formula & space group & method & long-wavelength birefringence \\
\hline
F$_2$FrNO$_4$S$_2$ & #14 & ML-r2SCAN shifted to the HSE06 gap & 0.028 \\
FrMnLuBr6 & P-31c & ML-r2SCAN+U+rVV10 shifted to the HSE06 gap & 0.0136 \\